Machine-learning estimates, not calculations

Q: What does estimated r²SCAN+rVV10 give for the tantalum hemicarbide (0001) (anti-CdI2 structure)/cobalt(0001) interface (remark: this method has passed no lab check, and failed one on pairs that react)?
A: The work of separation is 5.59 J/m².

Task: estimate the estimated r²SCAN+rVV10 result for tetragonal yttrium disilicide (103) on a Ruddlesden-Popper Ca₃Ti₂O₇(100) substrate (remark: this method failed a lab check: work of separation).
Answer: work of separation 0.87 J/m²

Q: What does estimated r²SCAN+rVV10 give for I-42m V3S(110) on F-43m CdSe(100) (remark: this method failed a lab check: work of separation)?
A: The work of separation is 1.29 J/m².

Task: estimate the estimated r²SCAN+rVV10 result for hexagonal NdGa₂(0001) on a C15 HfMo₂(100) substrate.
Answer: work of separation 3.75 J/m²

Task: estimate the estimated r²SCAN+rVV10 result for orthorhombic titanium digermanide (111) on a hexagonal Pt₂Si₃(101̄0) substrate.
Answer: work of separation 1.8 J/m²

Q: What does estimated r²SCAN+rVV10 give for L10 NbIr(100) on a cubic scandium fluoride (100) substrate (remark: this method failed a lab check: work of separation)?
A: The work of separation is 1.06 J/m².

Task: estimate the estimated r²SCAN+rVV10 result for bcc vanadium(110) on a monoclinic molybdenum dioxide (100) substrate.
Answer: work of separation 4.05 J/m²

Task: estimate the estimated r²SCAN+rVV10 result for cubic niobium-germanium(100) on a body-centered tetragonal indium(110) substrate.
Answer: work of separation 2.71 J/m²

Task: estimate the estimated r²SCAN+rVV10 result for cubic LaPt₂(110) on a trigonal erbium oxyselenide (011̄1) substrate (remark: this method failed a lab check: work of separation).
Answer: work of separation 1.36 J/m²

Q: What does estimated r²SCAN+rVV10 give for cubic cobalt disilicide (110) on a cubic cadmium telluride (110) substrate (remark: this method failed a lab check: work of separation)?
A: The work of separation is 1.05 J/m².

Task: estimate the estimated r²SCAN+rVV10 result for AlB2-type ThNi₂(0001) on an orthorhombic Rb₂PtS₂(011) substrate (remark: this method failed a lab check: work of separation).
Answer: work of separation 1.2 J/m²

Task: estimate the estimated r²SCAN+rVV10 result for tetragonal titanium hydride (101) on a cubic calcium selenide (100) substrate (remark: this method failed a lab check: work of separation).
Answer: work of separation 0.54 J/m²

Q: What does estimated r²SCAN+rVV10 give for hexagonal SrCuAs(101̄0) on a rhombohedral KNdS₂(101̄4) substrate?
A: The work of separation is 1.04 J/m².

Q: What does estimated r²SCAN+rVV10 give for cubic scandium trialuminide (111) on a CsCl-type HoHg(110) substrate?
A: The work of separation is 2.15 J/m².

Task: estimate the estimated r²SCAN+rVV10 result for cubic strontium sulfide (100) on a hexagonal sodium arsenide (0001) substrate.
Answer: work of separation 0.51 J/m²

Q: What does estimated r²SCAN+rVV10 give for cubic scandium monoselenide (100) on a hexagonal vanadium aluminum carbide (0001) substrate?
A: The work of separation is 2.47 J/m².

Q: What does estimated r²SCAN+rVV10 give for Pnma Ni3B(001) on P63mc GaN(10-10) (remark: this method failed a lab check: work of separation)?
A: The work of separation is 3.4 J/m².

Task: estimate the estimated r²SCAN+rVV10 result for R-3m SrSn2As2(0001) on R-3m Ti5Al2C3(0001).
Answer: work of separation 1.99 J/m²

Task: estimate the estimated r²SCAN+rVV10 result for Fm-3m ZrN(100) on R-3m HgIn(11-20).
Answer: work of separation 1.31 J/m²

Task: estimate the estimated r²SCAN+rVV10 result for tetragonal pentatungsten trisilicide (100) on a rhombohedral barium hexafluorostannate (112̄0) substrate (remark: this method failed a lab check: work of separation).
Answer: work of separation 0.83 J/m²

Q: What does estimated r²SCAN+rVV10 give for P-6m2 MoP(0001) on Cmcm TiSi2(001)?
A: The work of separation is 4.85 J/m².

Q: What does estimated r²SCAN+rVV10 give for P42/mnm CoGa3(111) on Pmmn TaNi3(100)?
A: The work of separation is 3.29 J/m².

Q: What does estimated r²SCAN+rVV10 give for rhombohedral RbLaO₂(0001) on a 6H silicon carbide (0001)B substrate?
A: The work of separation is 0.89 J/m².

Task: estimate the estimated r²SCAN+rVV10 result for P4/nmm LiOH(001) on Pa-3 MgTe2(100).
Answer: work of separation 0.19 J/m²

Q: What does estimated r²SCAN+rVV10 give for Fm-3m Ba2MgWO6(100) on Fd-3m ZnCr2O4(100)?
A: The work of separation is 2.07 J/m².

Q: What does estimated r²SCAN+rVV10 give for hexagonal magnesium(101̄1) on an orthorhombic V₂B₃(010) substrate?
A: The work of separation is 3.22 J/m².

Q: What does estimated r²SCAN+rVV10 give for orthorhombic V₂B₃(010) on a cubic RuGe(100) substrate (remark: this method failed a lab check: work of separation)?
A: The work of separation is 4.14 J/m².

Task: estimate the estimated r²SCAN+rVV10 result for orthorhombic Ta₅B₆(010) on a CrB-type tantalum monoboride (111) substrate.
Answer: work of separation 5.57 J/m²

Q: What does estimated r²SCAN+rVV10 give for orthorhombic ditungsten carbide (101) on an orthorhombic calcium bromide (100) substrate (remark: this method failed a lab check: work of separation)?
A: The work of separation is 0.95 J/m².

Task: estimate the estimated r²SCAN+rVV10 result for I-42m Cu2ZnGeSe4(101) on C2/c ZnSiO3(110).
Answer: work of separation 0.69 J/m²

Q: What does estimated r²SCAN+rVV10 give for the barium oxide (001) (rock salt structure)/scandium(0001) interface (remark: this method failed a lab check: a work of adhesion's change between two substrates)?
A: The work of separation is 1.33 J/m².

Q: What does estimated r²SCAN+rVV10 give for the titanium carbide (001) (rock salt structure)/copper(001) interface (remark: this method has passed no lab check, and failed one on pairs that react)?
A: The work of separation is 2.43 J/m².